Estimates, from a fitted model

ML-estimated elastic constant C12 [GPa]:
KBaF3 (Pm-3m) is 22
Fe-Mn compound Fe0.05Mn0.95 is 69
lithium sodium yttrium oxide (Li0.37Na0.63YO2) is 62
Ge3Sc0.74Hf0.26 is 51
lithium scandium aluminum carbide (Li2ScAl2C) is 37
Cd-Sn compound Cd2Sn is 37
ytterbium titanium oxide (Yb2Ti5O13) is 100
RbCaBr3 is 10